Approximate values from a learned model for real and hypothetical materials

When RbSrCaF5 (#19) is calculated with ML-r²SCAN, the E_coh is 4.99 eV atom⁻¹.
When RuPd6Zn5 (Cmmm) is calculated with ML-r²SCAN, the E_coh is 3.57 eV atom⁻¹.
When SrMgAu2Ga (#119) is calculated with ML-r²SCAN, the E_coh is 3.29 eV atom⁻¹.
When Sc4Pd7Pt8Rh9 (#123) is calculated with ML-r²SCAN, the E_coh is 5.48 eV atom⁻¹.
We ran ML-r²SCAN on NbRh3 (#216) and found that its E_coh is 6.26 eV atom⁻¹.
We ran ML-r²SCAN on Ag3Zn (#51) and found that its E_coh is 2.50 eV atom⁻¹.
We ran ML-r²SCAN on Mg2Ni2Ta (#15) and found that its E_coh is 4.23 eV atom⁻¹.
When Cr2PSe6 (#162) is calculated with ML-r²SCAN+rVV10, the E_coh is 3.45 eV atom⁻¹.
We ran ML-r²SCAN on Mn7InO2 (#123) and found that its E_coh is 3.78 eV atom⁻¹.
We ran ML-r²SCAN on HfMoO4 (#65) and found that its E_coh is 6.77 eV atom⁻¹.
We ran ML-r²SCAN on TiCuIrGe (#216) and found that its E_coh is 5.35 eV atom⁻¹.
When Mg2CuP (#11) is calculated with ML-r²SCAN, the E_coh is 3.11 eV atom⁻¹.
When Mg3PbO5 (#2) is calculated with ML-r²SCAN, the E_coh is 4.69 eV atom⁻¹.
We ran ML-r²SCAN on BaLa3TaMoPbO12 (P-1) and found that its E_coh is 6.44 eV atom⁻¹.
We ran ML-r²SCAN on Ta10Ge3W5 (Cmmm) and found that its E_coh is 7.47 eV atom⁻¹.
We ran ML-r²SCAN on La5Si2Ge (#140) and found that its E_coh is 4.84 eV atom⁻¹.